Formula  Space group  System  Functional  Remark  Result
Ag28Cr14Fe7Pa2Se3  Cm  -  ML-r2SCAN meta-GGA  -  plasma frequency 2.1 eV
Ca3V2O8  I41/a  -  ML-r2SCAN meta-GGA  without LO-TO splitting  highest zone-center phonon 902 cm-1
monolayer ZrSe3 on Bi(0001)  -  -  ML-r2SCAN+rVV10  -  unrelaxed work of separation 0.5 J/m²
Mg5P2Te2  P4_2/nmc  -  ML-HSE06 hybrid DFT  -  predicted band gap 2.3 eV
Ru12Sc8YZr3  P4/mmm  -  ML-r2SCAN meta-GGA  -  plasma energy in r2SCAN 6.2 eV
Bi2SeTe2  P2_1/c  Sn replacing Bi (Sn_Bi)  ML-r2SCAN+rVV10 with HSE06 band edges  further charges may be stable  transition level above valence band (+1/0) 0.3 eV
Nb  -  single iridium impurity atom  ML-r2SCAN meta-GGA  -  heat of solution from its element -1.8 eV
AgCaCl4Cu  P4_122  -  ML-r2SCAN+rVV10  -  hole mass 8 m_e
Hg0.6875Cd0.3125S/In0.125Al0.875As0.125P0.0625Sb0.8125 heterojunction on a (001) InP substrate  -  -  ML-HSE06 + spin-orbit coupling  this method failed a lab check  hole barrier from the first layer into the second -1.1 eV
melt-quenched amorphous Ba-Se-La (24 at.% Se and 23 at.% La, balance Ba)  -  -  ML-r2SCAN with HSE06's shift  a learned potential made the glass; this method failed a lab check  predicted Tauc gap 2.2 eV
RuAl (110)/SrSnO3 (001) (orthorhombic perovskite type)  -  -  ML-r2SCAN+rVV10  this method failed a lab check  work of separation 2.3 J/m²
Al2O12Pb6W  P1  -  ML-HSE06 hybrid DFT  -  predicted band gap 3.3 eV
O8Ti3Zn2  P2_1/m  -  ML-r2SCAN meta-GGA  -  electronic permittivity 5.1
GaN2Ti7  Fm-3m  -  ML-r2SCAN meta-GGA  without LO-TO splitting  highest zone-center phonon 587 cm-1
Lu3AlO6  Cmc21  F on O's site, in the growth that favours it most  ML-r2SCAN with HSE06 band edges  further charges may be stable  formation energy with Fermi level in mid gap -0.7 eV
As2HfScTi2(113) slab  Fmmm  -  ML-r2SCAN meta-GGA  -  surface energy 1.7 J/m2
melt-quenched amorphous hafnium yttrium zirconium oxide (Y/(Hf+Y+Zr) = 0.33, Zr/(Hf+Y+Zr) = 0.29)  -  -  ML-r2SCAN+rVV10  a learned potential made the glass  density 6.9 g/cm³
InZn2Zr(110) slab  Fm-3m  -  ML-r2SCAN meta-GGA  -  surface energy 1.4 J/m2
B3Co7La2  P6/mmm  -  ML-r2SCAN meta-GGA  -  plasma frequency 2.0 eV
CaCrO4Pr(100) slab  Cmc2_1  from the bulk band edges  ML-r2SCAN meta-GGA  4f levels left out  ionization potential 3.7 eV
1L SnSe2/PdTe2  -  -  ML-r2SCAN+rVV10  -  unrelaxed work of separation 0.3 J/m²
Cs4Ge8O2TiW2(31-2) slab  Cc  -  ML-r2SCAN meta-GGA  -  ionization potential 2.9 eV
O6SrV2  C2/c  -  ML-r2SCAN meta-GGA  -  hole mass 6 m_e